{"compound": "BaAg2Al", "space_group": "R-3m", "method": "ML-r²SCAN", "absorption cross section per particle volume (C_abs/V) for a small sphere immersed in water, 700 to 1350 nm [μm²/μm³]": 5.03}
{"compound": "AsNbGeC", "space_group": "P-3m1", "method": "ML-r²SCAN", "absorption cross section per particle volume (C_abs/V) for a small sphere immersed in water, 700 to 1350 nm [μm²/μm³]": 4.55}
{"compound": "hexagonal CaMg11TlAg", "space_group": "P-62m", "method": "ML-r²SCAN", "absorption cross section per particle volume (C_abs/V) for a small sphere immersed in water, 700 to 1350 nm [μm²/μm³]": 2.11}
{"compound": "rhombohedral SrAgGa2", "space_group": "R-3m", "method": "ML-r²SCAN", "absorption cross section per particle volume (C_abs/V) for a small sphere immersed in water, 700 to 1350 nm [μm²/μm³]": 6.69}
{"compound": "orthorhombic Hf2ZrON", "space_group": "Cmcm", "method": "ML-r²SCAN", "absorption cross section per particle volume (C_abs/V) for a small sphere immersed in water, 700 to 1350 nm [μm²/μm³]": 5.74}
{"compound": "AuGa", "space_group": "I4/mmm", "method": "ML-r²SCAN", "absorption cross section per particle volume (C_abs/V) for a small sphere immersed in water, 700 to 1350 nm [μm²/μm³]": 2.79}
{"compound": "hexagonal Ti2CuGa3", "space_group": "P63/mmc", "method": "ML-r²SCAN", "absorption cross section per particle volume (C_abs/V) for a small sphere immersed in water, 700 to 1350 nm [μm²/μm³]": 5.17}
{"compound": "YCoGa2", "space_group": "Cmmm", "method": "ML-r²SCAN", "absorption cross section per particle volume (C_abs/V) for a small sphere immersed in water, 700 to 1350 nm [μm²/μm³]": 5.81}
{"compound": "PtAu6Ge", "space_group": "Pm-3m", "method": "ML-r²SCAN", "absorption cross section per particle volume (C_abs/V) for a small sphere immersed in water, 700 to 1350 nm [μm²/μm³]": 4.18}
{"compound": "hexagonal Ba2RhCuSb2", "space_group": "P-6m2", "method": "ML-r²SCAN+rVV10", "absorption cross section per particle volume (C_abs/V) for a small sphere immersed in water, 700 to 1350 nm [μm²/μm³]": 7.99}
{"compound": "ZrRu2Pb2O7", "space_group": "P42/mmc", "method": "ML-r²SCAN", "absorption cross section per particle volume (C_abs/V) for a small sphere immersed in water, 700 to 1350 nm [μm²/μm³]": 10.8}
{"compound": "orthorhombic NTaB3", "space_group": "Cmcm", "method": "ML-r²SCAN", "absorption cross section per particle volume (C_abs/V) for a small sphere immersed in water, 700 to 1350 nm [μm²/μm³]": 4.57}